{"formula": "Co2AsPd2Ru3", "sg": "Pbam", "xc": "ML-DFT (r2SCAN)", "percentage of solar radiation absorbed by an opaque slab [%]": 31.4}
{"formula": "YCuCo2", "sg": "P4/mmm", "xc": "ML-DFT (r2SCAN)", "percentage of solar radiation absorbed by an opaque slab [%]": 43.9}
{"formula": "SrNi5Si", "sg": "P4/mmm", "xc": "ML-DFT (r2SCAN)", "percentage of solar radiation absorbed by an opaque slab [%]": 40.2}
{"formula": "CaYSnIn", "sg": "F-43m", "xc": "ML-DFT (r2SCAN)", "percentage of solar radiation absorbed by an opaque slab [%]": 39.5}
{"formula": "NbRhGe", "sg": "P4/ncc", "xc": "ML-DFT (r2SCAN)", "percentage of solar radiation absorbed by an opaque slab [%]": 42.9}
{"formula": "Ca6Ag16N", "sg": "Immm", "xc": "ML-DFT (r2SCAN)", "percentage of solar radiation absorbed by an opaque slab [%]": 27.2}
{"formula": "Ba6YGa5Pd19Pt5", "sg": "P3m1", "xc": "ML-DFT (r2SCAN)", "percentage of solar radiation absorbed by an opaque slab [%]": 44.7}
{"formula": "ScTaMn4", "sg": "F-43m", "xc": "ML-DFT (r2SCAN)", "percentage of solar radiation absorbed by an opaque slab [%]": 41.9}